* a-Y₀.₇Zr₀.₃O₁.₆₅/4H-SiC heterojunction: ML-r2SCAN with hybrid band edges (remark: a learned potential made the glass; this method failed a lab check) electron injection barrier 0.2 eV
* a-Al₀.₅B₀.₅O₀.₆N₀.₆/GaN heterojunction: ML-r2SCAN with hybrid band edges (remark: a learned potential made the glass; this method failed a lab check) electron injection barrier 2.9 eV
* amorphous Y0.9Ge0.1O1.55 on GaSb: ML-r2SCAN with hybrid band edges (remark: a learned potential made the glass; this method failed a lab check) electron injection barrier 2.0 eV
* a-La₀.₉Sc₀.₁O₁.₅/4H-SiC heterojunction: ML-r2SCAN with hybrid band edges (remark: a learned potential made the glass; this method failed a lab check) electron injection barrier 0.1 eV
* a-Hf₀.₉Mg₀.₁O₁.₆₃N₀.₁₈/GaN heterojunction: ML-r2SCAN with hybrid band edges (remark: a learned potential made the glass; this method failed a lab check) electron injection barrier 1.6 eV
* a-Tm₀.₈Ta₀.₂O₁.₇/GaN heterojunction: ML-r2SCAN with hybrid band edges (remark: a learned potential made the glass; this method failed a lab check; 4f levels left out) electron injection barrier 1.6 eV
* a-TaO₂.₁₄N₀.₂₄/4H-SiC heterojunction: ML-r2SCAN with hybrid band edges (remark: a learned potential made the glass; this method failed a lab check) electron injection barrier 0.1 eV
* a-Ti₀.₉Hf₀.₁O₂/1L WS₂ heterojunction: ML-r2SCAN with hybrid band edges (remark: a learned potential made the glass; this method failed a lab check) electron injection barrier 0.1 eV
* a-ScO₀.₉₁N₀.₃₉/Ga₂AsSb heterojunction: ML-r2SCAN with hybrid band edges (remark: a learned potential made the glass; this method failed a lab check) electron injection barrier 1.8 eV
* a-Ti₀.₉Pr₀.₁O₁.₉₅/Ga₂AsP heterojunction: ML-r2SCAN with hybrid band edges (remark: a learned potential made the glass; this method failed a lab check; 4f levels left out) electron injection barrier 0.3 eV
* amorphous Sc0.6Si0.4O1.46N0.16 on InP: ML-r2SCAN with hybrid band edges (remark: a learned potential made the glass; this method failed a lab check) electron injection barrier 3.1 eV
* a-Ho₀.₇Si₀.₃O₁.₄₁N₀.₁₆/4H-SiC heterojunction: ML-r2SCAN with hybrid band edges (remark: a learned potential made the glass; this method failed a lab check; 4f levels left out) electron injection barrier 0.9 eV